Compound	Method	Remark	Ideal work of separation (W_sep) [J/m^2]
Fe2P-type Pd2Si(11−21)/Nb(110) interface	ML-r2SCAN+rVV10	this method failed a lab check	3.89
rock salt-type KBr(001)/Pb(001) interface	ML-r2SCAN+rVV10	this method failed a lab check	0.22
W5Si3-type Mo5Si3(101)/CuPd(110) interface	ML-r2SCAN+rVV10	this method failed a lab check	3.85
Si-terminated X1 oxyorthosilicate-type La2SiO5(010)/Sn(100) interface	ML-r2SCAN+rVV10	this method failed a lab check	0.54
orthorhombic perovskite-type LaScO3(100)/Al(111) interface	ML-r2SCAN+rVV10	this method failed a lab check	1.28
Fe(110) on Nb-ended NbB2(0001) (aluminium diboride structure)	ML-r2SCAN+rVV10	this method failed a lab check	5.21
MnP-type NiSi(111)/Rh(001) interface	ML-r2SCAN+rVV10	this method failed a lab check	4.79
Ni(111) on B-ended ScB2(11−21) (aluminium diboride structure)	ML-r2SCAN+rVV10	this method failed a lab check	4.65
γ-LiAlO2-type LiAlO2(100)/Ag(111) interface	ML-r2SCAN+rVV10	this method failed a lab check	0.48
TiSi2(010) (C54 type)/Pd(001) interface	ML-r2SCAN+rVV10	this method failed a lab check	4.50
Rh(111) on MoB2(01−12) (rhombohedral MoB2 structure)	ML-r2SCAN+rVV10	this method failed a lab check	4.33
CuZn(110) on YTaO4(010) (M′-fergusonite structure)	ML-r2SCAN+rVV10	this method failed a lab check	0.53
AgMg(110) on Si3N4(10−10) (β-silicon nitride structure)	ML-r2SCAN+rVV10	this method failed a lab check	2.03
Cu(111) on B-ended MgB2(10−14) (aluminium diboride structure)	ML-r2SCAN+rVV10	this method failed a lab check	2.50
rock salt-type MgO(001)/Ta(110) interface	ML-r2SCAN+rVV10	this method failed a lab check	0.92
Si-terminated W5Si3-type W5Si3(110)/Re(0001) interface	ML-r2SCAN+rVV10	this method failed a lab check	4.29
Co(0001) on Nb-ended NbB2(0001) (aluminium diboride structure)	ML-r2SCAN+rVV10	this method failed a lab check	5.20
rock salt-type CaO(001)/Bi(0001) interface	ML-r2SCAN+rVV10	this method failed a lab check	0.33
TiN(001) on Re-ended ReB2(0001) (rhenium diboride structure)	ML-r2SCAN+rVV10	this method failed a lab check	2.80
AgMg(110) on V-ended V3Si(001) (A15 structure)	ML-r2SCAN+rVV10	this method failed a lab check	2.55
Ga(010) on Li2O(111) (antifluorite structure)	ML-r2SCAN+rVV10	this method failed a lab check	0.38
RuAl(110) on VB(101) (CrB structure)	ML-r2SCAN+rVV10	this method failed a lab check	4.45
TaN-terminated ε-Fe2N-type Ta2N(11−21)/Ti(0001) interface	ML-r2SCAN+rVV10	this method failed a lab check	4.65
wolframite-type ZnWO4(010)/AgMg(110) interface	ML-r2SCAN+rVV10	this method failed a lab check	1.01
Pd(111) on TaC(110) (rock salt structure)	ML-r2SCAN+rVV10	this method failed a lab check	4.57
lithium niobate-type LiTaO3(11−20)/Na(110) interface	ML-r2SCAN+rVV10	this method failed a lab check	0.80
rock salt-type ZrN(001)/TiAl(101) interface	ML-r2SCAN+rVV10	this method failed a lab check	2.43
delafossite-type PtCoO2(01−12)/Na(110) interface	ML-r2SCAN+rVV10	this method failed a lab check	1.85
Si-terminated X1 oxyorthosilicate-type La2SiO5(010)/CoAl(110) interface	ML-r2SCAN+rVV10	this method failed a lab check	0.97
SiO2(101) (α-cristobalite type)/Zn(0001) interface	ML-r2SCAN+rVV10	this method failed a lab check	0.25
rhenium diboride-type ReB2(11−20)/Ta(110) interface	ML-r2SCAN+rVV10	this method failed a lab check	5.79
CuAl2-type Ni2B(101)/Pd(111) interface	ML-r2SCAN+rVV10	this method failed a lab check	4.07